Machine-learning estimates, not calculations

surrogate HSE06 run on wurtzite GaN, O on N's site next to interstitial Be (remark: shallow levels aren't counted) finished: transition level for +3/+1 relative to the VBM = 2.56 eV
ML-HSE06 run on 4H-SiC, 1NN complex of substitutional B on the C site with an extra Mn atom between lattice sites (remark: shallow levels aren't counted) finished: transition level above valence band (+1/0) = 1.82 eV
ML-predicted HSE06 run on β-Si3N4, one H atom in an interstitial position and Li on the Si sublattice on neighbouring sites (remark: shallow levels aren't counted) finished: (+1/0) level measured from the valence band maximum = 0.24 eV
ML-predicted HSE06 run on polar orthorhombic HfO2, strontium substituting for hafnium beside rhenium at a hafnium site (remark: shallow levels aren't counted) finished: -4/-5 level, VBM-referenced = 5.52 eV
estimated HSE06 run on anatase TiO2 in I41/amd, nearest-neighbor pair of Zn on the Ti site and an Ag_Ti substitution (remark: shallow levels aren't counted) finished: energy of the +1/0 transition above the valence band top = 0.74 eV
ML-predicted HSE06 run on HfZrO4 in Pc, Mn_Hf-P_O complex, an ordered alloy (remark: shallow levels aren't counted) finished: +3/+2 thermodynamic level (from VBM) = 2.26 eV
surrogate HSE06 run on bixbyite Y2O3, Si substituting for Y with Na occupying one Y site as its nearest neighbour (remark: shallow levels aren't counted) finished: position of the +1/0 level above the VBM = 1.07 eV
ML-HSE06 run on α-quartz SiO2, Se on O's site next to Zr on Si's site (remark: shallow levels aren't counted) finished: E(+2/+1) − E_VBM = 1.37 eV
ML-HSE06 run on β-Ga2O3 in C2/m, Re at a site normally held by Ga immediately neighbouring C on the O sublattice (remark: shallow levels aren't counted) finished: position of the +6/+4 level above the VBM = 1.46 eV
surrogate HSE06 run on monoclinic ZrO2, B_Zr-Si_Zr pair (remark: shallow levels aren't counted) finished: energy of the +2/+1 transition above the valence band top = 0.58 eV